| Compound | Space group | Case | Functional | Remark | Result |
|---|---|---|---|---|---|
| TiNaAsO4 | C2/c, monoclinic | - | ML-r2SCAN+rVV10 | - | compression modulus 68 GPa |
| La6As2Te3S | C2/m, monoclinic | (001) surface | ML-r2SCAN+rVV10 | - | work function Φ 3.76 eV |
| AgInMgLu2S6 | P-1, triclinic | at 300 kelvin | ML-DFT (r2SCAN) | - | lattice thermal conductivity κ_pure of isotopically pure material 1.13 W/(m K) |
| Ra3MgNi3TePdO15 | Pnc2, orthorhombic | Rh-on-Mg substitution | ML-hybrid DFT (HSE06) | further charges may be stable | ε(1+/0) − E_v 1.44 eV |
| Ta2Sr5O9Cl2 | P63/mmc, hexagonal | - | ML-DFT (r2SCAN) | - | CBM effective mass 0.72 m0 |
| ZnCa2O3 | P-3m1, trigonal | (10-12) surface | ML-DFT (r2SCAN) | - | ionization energy 4.40 eV |
| Pd3Sc | P63/mmc, hexagonal | - | ML-r2SCAN+rVV10 | - | predicted band-gap energy 0.00 eV |
| InGaAlSb3 | Imm2 | C on Sb's site | ML-r2SCAN+rVV10 with HSE06 band edges | further charges may be stable | ε(0/1−) − E_v 0.02 eV |
| Mg2ZnTeSe2 | Cmc21 | (310) surface, from the bulk band edges | ML-r2SCAN+rVV10 | - | ionization energy 6.21 eV |
| GaAgBrCl3 | Cmce, orthorhombic | at 300 kelvin | ML-r2SCAN+rVV10 | - | lattice thermal conductivity κ_pure of isotopically pure material 0.37 W/(m K) |
| YNi3GeB | P6/mmm | (10-11) surface | ML-RPBE | - | OOH adsorption energy using the revised PBE functional of Hammer, Hansen and Nørskov 2.22 eV |
| TaNbIr6 | P4/mmm | (001) surface | ML-DFT (r2SCAN) | - | E_ad of H using r²SCAN -0.81 eV |
| SrGa2O4 | Pna21 | - | ML-hybrid DFT (HSE06) | - | ε_inf 3.04 |
| Sc2Ge | P-62m | (21-30) surface | ML-DFT (r2SCAN) | - | surface formation energy 1.36 J/m^2 |
| tetragonal BaNb7O9(001)/6H SiC(10-10) | - | - | ML-r2SCAN+rVV10 | this method failed a lab check | work of separation (WoS) 2.04 J/m^2 |
| cubic YB12(111)/trigonal MgBe2N2(0001), coincidence cell 3 | - | - | ML-r2SCAN+rVV10 with HSE06 band edges | this method failed a lab check | n-type Schottky barrier 3.46 eV |